Machine-learning estimates, not calculations

Calculations on orthorhombic MoP<sub>2</sub>(010)/orthorhombic Nb<sub>3</sub>B<sub>4</sub>(101) with estimated r²SCAN+rVV10 yield a work of separation of 3.24 J/m².

Calculations on Fm-3m VH2(110) on Cmcm YGe(111) with estimated r²SCAN+rVV10 yield a work of separation of 1.95 J/m².

With estimated r²SCAN+rVV10, we obtain for CoAl(110) on MoO2(−101) (tugarinovite structure) (remark: this method has passed no lab check, and failed one on pairs that react) a work of separation of 2.14 J/m².

With estimated r²SCAN+rVV10, we obtain for A15 Nb<sub>3</sub>Au(100)/hexagonal CdSe(11-20) (remark: this method failed a lab check: work of separation) a work of separation of 2.1 J/m².